Approximate values from a learned model for possibly hypothetical materials.

ZnSe/Zn0.8125Cd0.1875Se0.875Te0.125 on Zn0.75Cd0.25Se(001) by ML-HSE06 + spin-orbit coupling (remark: this method failed a lab check) → electron barrier from ZnSe into Zn0.8125Cd0.1875Se0.875Te0.125 -0.2 eV